Predictions of a model fitted to DFT for real and hypothetical materials:

Within ML-HSE06+SOC, the In<sub>0.3125</sub>Al<sub>0.6875</sub>P<sub>0.875</sub>Sb<sub>0.125</sub>–ZnSe heterointerface (substrate: Si(001)) (remark: this method failed a lab check) is found to have a barrier height for holes going from In<sub>0.3125</sub>Al<sub>0.6875</sub>P<sub>0.875</sub>Sb<sub>0.125</sub> to ZnSe of 0.61 eV.

V3Se2 [R-3c] was studied in ML-r²SCAN+rVV10, where its bulk modulus B equals 69 GPa.

Within ML-r²SCAN, CsRbBa3IrTa3O13 [Amm2] is found to have a r2SCAN-calculated ε<sub>inf</sub> of 4.86.

Within ML-G0W0 with spin-orbit coupling, strontium lead sulfide (Sr<sub>2</sub>PbS<sub>3</sub>) [Immm] is found to have a predicted energy band gap of 2.80 eV.

C<sub>18</sub>H<sub>30</sub>N<sub>12</sub>NiO<sub>8</sub>S<sub>6</sub> [P-1] was studied in ML-r²SCAN+rVV10, where its predicted energy band gap equals 1.56 eV.

Within ML-r²SCAN+rVV10 with HSE06 band edges, I4/mcm CuAl2(101) on Pnma CaSnO3(100) (remark: this method failed a lab check) is found to have an electron Schottky barrier of 0.03 eV.

BeK<sub>2</sub>GeTe<sub>4</sub> [I-42m] was studied in ML-r²SCAN+rVV10, where its electron band mass equals 0.36 m₀.

Within ML-r²SCAN+rVV10, cubic NaF(100) deposited on tetragonal Pb<sub>2</sub>ZrTiO<sub>6</sub>(100) [perovskite (110)] (remark: this method failed a lab check) is found to have a work of separation of 0.68 J m⁻².

Within ML-GW (G0W0 from HSE06), AmY<sub>3</sub>Te<sub>3</sub>S<sub>3</sub> [P-1] is found to have a predicted energy band gap of 1.16 eV.

manganese iron indium oxide (MnFe<sub>3</sub>In<sub>4</sub>O<sub>12</sub>) [Pmmn] was studied in ML-r²SCAN+U, where its predicted energy band gap equals 1.55 eV.

Ti<sub>2</sub>V<sub>2</sub>Co intermetallic [I4/mmm] was studied in ML-r²SCAN+rVV10, where its ΔE<sub>f</sub> equals -0.14 eV per atom.

Within ML-r²SCAN, a W<sub>3</sub>Zr/a-ZrO<sub>2</sub> stack (remark: a learned potential made the glass) is found to have an unrelaxed W<sub>ad</sub> of 3.57 J m⁻².

scandium copper nickel antimonide (Sc<sub>10</sub>Cu<sub>3</sub>Ni<sub>2</sub>Sb<sub>5</sub>) [Amm2] was studied in ML-r²SCAN, where its bulk modulus B equals 88 GPa.

Within an ML model of a learned potential, Ge<sub>47</sub>S<sub>43</sub>Si<sub>10</sub> glass is found to have a volumetric mass density of 3.31 g/cm^3.

Within ML-r²SCAN+rVV10, the Mg(10-10)/monolayer BiOI junction is found to have a work per unit area to rigidly separate the interface of 0.33 J m⁻².

Sb-site Mg (Mg<sub>Sb</sub>) in potassium antimonide (KSb) [P2<sub>1</sub>/c] (at the allowed chemical potentials that minimize its formation energy) was studied in ML-r²SCAN+rVV10 with HSE06 band edges (remark: further charges may be stable), where its E<sub>form</sub> (E<sub>F</sub> at midgap) equals 1.48 eV.